Values estimated by a neural network for materials that may not exist (not first-principles results).

When Ba₄YCu₃O₁₂ in P3m1, no. 156 is calculated with ML-DFT-HSE06, the predicted band gap Eg is 0.28 eV.
When Zr12Ti6Al4Cr2O3 in P63mc is calculated with ML-DFT-HSE06, the predicted band gap Eg is 0.00 eV.
We ran ML-DFT-HSE06 on Ca₃Y₂Ti₃O₁₂ in Pnnm, no. 58 and found that its predicted band gap Eg is 4.37 eV.
When Y₃GaS₆ in R3̄, no. 148 is calculated with ML-DFT-HSE06, the predicted band gap Eg is 2.75 eV.
We ran ML-DD-r2SCANH on orthorhombic RbH₂AsO₄ and found that its predicted band gap Eg is 8.78 eV.
When Li6Sr2ON2S in P-1 is calculated with ML-DFT-HSE06, the predicted band gap Eg is 2.82 eV.
When Hf4PtSi5 in Pmmn is calculated with ML-DFT-HSE06, the predicted band gap Eg is 0.00 eV.
We ran ML-DFT-HSE06 on Si₂S₅ in C2/c, no. 15 and found that its predicted band gap Eg is 3.25 eV.
We ran ML-DFT-HSE06 on MgEuCoH₆ in F4̄3m, no. 216 and found that its predicted band gap Eg is 1.56 eV.
We ran ML-DFT-HSE06 on Hf₂Zr₃Mn₁₀Si₁₀ in I4/mmm, no. 139 and found that its predicted band gap Eg is 0.00 eV.
When LiSiBS₄ in I4̄, no. 82 is calculated with ML-DFT-HSE06, the predicted band gap Eg is 4.04 eV.
We ran ML-DFT-HSE06 on Y2TiVO6 in P21/c and found that its predicted band gap Eg is 1.59 eV.
We ran ML-DFT-HSE06 on LaPtSb in P6₃mc, no. 186 and found that its predicted band gap Eg is 0.00 eV.
We ran ML-GW (G0W0@r2SCAN) on CoWO₃(SeO₄) in C222, no. 21 and found that its predicted band gap Eg is 3.13 eV.
We ran ML-DFT-HSE06 on Sc3As3N8 in P31c and found that its predicted band gap Eg is 2.79 eV.
When C₂H₅O₃Re in P2₁/c, no. 14 is calculated with ML-DFT-HSE06, the predicted band gap Eg is 5.22 eV.
When Gd₂LuTiO₅N in P4mm, no. 99 is calculated with ML-DFT-HSE06, the predicted band gap Eg is 3.13 eV.
When BaZn₃O₄ in P2₁/m, no. 11 is calculated with ML-DD-RSH-CAM with spin-orbit coupling, the predicted band gap Eg is 4.68 eV.
When Zr2Ti3O10 in R-3m is calculated with ML-DFT-HSE06, the predicted band gap Eg is 3.87 eV.
We ran ML-DFT-HSE06 on NaTaBr6 in R-3 and found that its predicted band gap Eg is 2.81 eV.
We ran ML-DFT-HSE06 on CaZn₂O₃ in Cmcm, no. 63 and found that its predicted band gap Eg is 3.04 eV.
We ran ML-DFT-HSE06 on BeGeAs₂ in Pmc2₁, no. 26 and found that its predicted band gap Eg is 0.68 eV.
We ran ML-GW (G0W0@r2SCAN) on CoGaAl2O6 in Cm and found that its predicted band gap Eg is 3.40 eV.
We ran ML-DFT-HSE06 on Cd2TeO5 in C2/c and found that its predicted band gap Eg is 2.35 eV.
When C9H13ClBr2O2 in P-1 is calculated with ML-DFT-HSE06, the predicted band gap Eg is 4.98 eV.
We ran ML-DFT-HSE06 on Sn₃PbBr₄Cl₄ in Cm, no. 8 and found that its predicted band gap Eg is 3.30 eV.
When NaTi₅O₁₀ in P2/m, no. 10 is calculated with ML-GW (G0W0@HSE06), the predicted band gap Eg is 0.95 eV.
We ran ML-GW (G0W0@r2SCAN) on MgSO₂ in P1̄, no. 2 and found that its predicted band gap Eg is 6.17 eV.
When K₂MgSnTe₄ in I4̄2m, no. 121 is calculated with ML-DFT-HSE06, the predicted band gap Eg is 1.61 eV.
When TmYO3 in Pnma is calculated with ML-DFT-HSE06 (remark: 4f levels left out), the predicted band gap Eg is 6.22 eV.
We ran ML-DFT-HSE06 on Ta₄Nb₄CdGaNi₂ in P4̄m2, no. 115 and found that its predicted band gap Eg is 0.00 eV.
When Ca₂GeSiP₄ in P2₁3, no. 198 is calculated with ML-DD-r2SCANH with spin-orbit coupling, the predicted band gap Eg is 2.12 eV.